Calculated results with some random noise added

We ran approximate HSE06 on a complex of iron substituting for gallium and zinc at a gallium site in monoclinic Ga2O3 and found that its binding energy (positive if they attract) (between neutral defects) is 0.24 eV.
When Mg in place of one Al atom beside B in place of one Al atom in w-AlN is calculated with approximate HSE06, the binding energy (positive if they attract) (Fermi level at the valence band's top) is 0.42 eV.
When the first-neighbour pair formed by an empty Al lattice site and a single Zn atom replacing Al in sapphire (Al2O3) is calculated with approximate HSE06 (remark: Zn_Al–v_Al(+1) can rearrange into a lower defect; Zn_Al–v_Al can rearrange into a lower defect; the host may rearrange around v_Al(+1); v_Al can rearrange into a lower defect), the energy released by the reaction Zn_Al(0) + v_Al(+1) → Zn_Al–v_Al(+1) is 0.44 eV.
We ran approximate HSE06 on substitutional N on the O sublattice paired with N replacing an O atom in HfO2 (Pca21) and found that its pair binding energy (N_O(+1) + N_O(+1) → N_O–N_O(+2)) is 3.07 eV.
When one H atom in an interstitial position paired with Ga on the Hf sublattice at nearest-neighbour distance in Hf0.5Zr0.5O2 in hafnia's polar orthorhombic form, with Hf and Zr in alternate (001) planes is calculated with approximate HSE06, the complex binding energy, Ga_Hf(-1) + H_i(+1) → Ga_Hf–H_i(0) is 0.84 eV.
When the C vacancy paired with the V_C defect at nearest-neighbour distance in 3C-SiC is calculated with approximate HSE06, the binding energy (Fermi level at the conduction band's bottom) is 1.47 eV.
We ran approximate HSE06 on a Cd atom occupying a Ga site next to Cd substituting for Ga in wurtzite GaN and found that its pair binding energy (Cd_Ga(-1) + Cd_Ga(-1) → Cd_Ga–Cd_Ga(-2)) is -0.98 eV.
We ran approximate HSE06 on a complex of a single H interstitial and the V_O defect at nearest-neighbour separation in bixbyite In2O3 (remark: the atom fills the vacancy) and found that its binding energy (positive if they attract) (v_O(+1) + H_i(+1) + e⁻ → v_O–H_i(+1)) is 0.53 eV.
When the S_N-V_N pair in cubic BN is calculated with approximate HSE06 (remark: S_N–v_N can rearrange into a lower defect; v_N can rearrange into a lower defect), the binding energy associated with S_N(+1) + v_N(+1) → S_N–v_N(+2) is -0.25 eV.
We ran approximate HSE06 on a vacancy of O next to interstitial H in ZrSiO4 (I41/amd) and found that its binding energy evaluated at the host's own trapped electron's level is 0.76 eV.
When a vacancy left by a missing Ga atom immediately neighbouring H at an interstitial site in InGaZnO4 (P2/m) (an ordered alloy) is calculated with approximate HSE06 (remark: the host may rearrange around v_Ga–H_i(+1); the host may rearrange around v_Ga(0); v_Ga can rearrange into a lower defect), the Fermi-level-dependent binding energy at the valence band's top is 1.35 eV.
When the nearest-neighbour pair of one Se atom in place of a host P atom and Se at a site normally held by P in ZB InP is calculated with approximate HSE06, the binding energy when E_F lies at mid-gap is -0.34 eV.
When the nearest-neighbour configuration of a single Si atom replacing N and C at a site normally held by N in β-Si3N4 is calculated with approximate HSE06, the binding energy (positive if they attract) (C_N(-1) + Si_N(-1) → C_N–Si_N(-2)) is -0.3 eV.
When substitutional Sn on the Ge sublattice beside P at a Ge site in zinc-blende SiGe (an ordered alloy) is calculated with approximate HSE06 (remark: P_Ge–Sn_Ge(+1) can rearrange into a lower defect; Sn_Ge(0) can rearrange into a lower defect), the binding energy (positive if they attract) (Fermi level at the valence band's top) is -0.2 eV.
We ran approximate HSE06 on a complex of Ga substituting for Zr and the F interstitial at nearest-neighbour separation in monoclinic ZrO2 (remark: F_i can rearrange into a lower defect) and found that its fixed-charge binding energy (q = -2) is 0.5 eV.
We ran approximate HSE06 on the first-neighbour pair formed by the O vacancy and F on the O sublattice in tetragonal GeO2 and found that its binding energy (positive if they attract) (Fermi level at the valence band's top) is -0.26 eV.
When C occupying one Si site with Mg on the Si sublattice as its nearest neighbour in α-quartz SiO2 (P3221) is calculated with approximate HSE06 (remark: C_Si–Mg_Si can rearrange into a lower defect; the host may rearrange around Mg_Si(0)), the binding energy (positive if they attract) (between neutral defects) is 1.39 eV.
When the Si vacancy next to F at a site normally held by O in Si2N2O (Cmc21) is calculated with approximate HSE06 (remark: the host may rearrange around F_O–v_Si(0); the host may rearrange around F_O(0); v_Si can rearrange into a lower defect), the binding energy in the neutral charge state is 5.31 eV.
When Al on Si's site next to N on O's site in zircon-type HfSiO4 is calculated with approximate HSE06, the complex binding energy with E_F at the conduction band's bottom is -0.75 eV.
When the nearest-neighbour pair of the O_F substitutional defect and F at an interstitial site in cubic CaF2 is calculated with approximate HSE06, the charge-neutral pair binding energy is 1.94 eV.
When a complex of interstitial carbon and a carbon atom at an interstitial site in C (Fd-3m) is calculated with approximate HSE06, the complex binding energy for total charge -1 is 6.71 eV.
When Mg on Al's site next to Si on Al's site in rhombohedral LaAlO3 is calculated with approximate HSE06, the charge-conserving binding energy for Mg_Al(0) + Si_Al(+1) → Mg_Al–Si_Al(+1) is -0.01 eV.
When B on Si's site next to Te on Si's site in diamond cubic Si is calculated with approximate HSE06, the neutral complex dissociation energy is 1.67 eV.
When one As atom in place of a host Ga atom and As on the Ga sublattice on neighbouring sites in zinc-blende GaAs is calculated with approximate HSE06 (remark: the host may rearrange around As_Ga–As_Ga(0)), the binding energy (positive if they attract) (between neutral defects) is 0.04 eV.
We ran approximate HSE06 on As substituting for Ge and the Al_Ge substitutional defect side by side in germanium and found that its binding energy, neutral complex from neutral partners is 1.23 eV.
We ran approximate HSE06 on the Sn_In substitutional defect paired with the S_As substitutional defect at nearest-neighbour distance in In0.5Ga0.5As, with In and Ga in alternate (001) planes (the real alloy is mostly random) and found that its binding energy with the Fermi level at the valence band's top is -0.42 eV.
When nitrogen on the oxygen site beside a F_O substitution in rutile SnO2 (P42/mnm) is calculated with approximate HSE06, the binding energy (positive if they attract) (Fermi level at mid-gap) is 0.39 eV.
When Si at a site normally held by La paired with Sr at a site normally held by La at nearest-neighbour distance in hexagonal La2O3 (P-3m1) is calculated with approximate HSE06, the complex binding energy for total charge -2 is 0.25 eV.